Estimates, from a fitted model

# ML-estimated band-gap energy [eV]; ML-estimated Debye temperature [K]
SrZn$_{0.06}$Mg$_{0.94}$SnSe$_4$ = 2.0, 210
Cs2BaGe3Bi2Te9 = 0.67, 131
Ba0.75Sr0.25Ag2Te2 = 1.4, 152
SrBe$_{1.99}$Mg$_{0.01}$P$_2$ (#164) = 1.7, 509
CuIn$_{0.09}$Ga$_{0.91}$S$_{1.88}$Se$_{0.12}$ = 2.3, 335
Li6Cl3N = 3.5, 459
RbGeAgHgSe$_4$ = 1.7, 153
Cr$_2$Ni$_3$Si$_3$Se$_{12}$ (#230) = 0.62, 257